Rough figures, taken from calculations and perturbed at random.

Property: free energy of solute segregation to grain boundaries; system: the Ru(Hf) alloy at 550 K; approximate r²SCAN value: -0.09 eV.
The approximate r²SCAN result for the partitioning energy (bulk Si0.5Ge0.5 minus bulk Si) of C in place of Ge or Si at the interface of Si0.5Ge0.5 on Si(111) (1.95×10¹⁴ per cm²) (remark: the alloy is an ordered stand-in) is about -0.03 eV.
For Sr2Sn(100) deposited on InTaO4(010), we find the approximate r²SCAN+rVV10 with HSE06 band edges valence-band offset (film minus the substrate) to be 4.65 eV.
With exchange and correlation described by approximate HSE, the pairing energy (> 0 is attractive) for neutral defects for the N–Sn complex (N_i–Sn_Hf) in monoclinic hafnia (P21/c) (remark: N_i can rearrange into a lower defect) is 0.3 eV.
With the approximate r²SCAN with HSE06 band edges functional, the barrier height ΦBn for MgRh on 6H-SiC(0001) (remark: this method failed its lab check) works out to about 1.1 eV.
